Estimated by a model fitted to DFT

surrogate r2SCAN+rVV10 run on orthorhombic gadolinium orthogallate (001) covered by rhombohedral zinc metastannate (11-20) finished: work of separation W_sep = 2.88 J/m²
surrogate r2SCAN+rVV10 run on tetragonal Ta3B2(100) covered by cubic TmAu(110) finished: work of separation W_sep = 3.2 J/m²
surrogate r2SCAN+rVV10 run on cubic gallium nitride (100) covered by hexagonal hafnium diboride (10-11) (remark: this method failed a lab check: work of separation) finished: work of separation W_sep = 4.72 J/m²
surrogate r2SCAN+rVV10 run on cubic gallium antimonide (100) covered by cubic dititanium carbide (100) (remark: this method failed a lab check: work of separation) finished: work of separation W_sep = 2.15 J/m²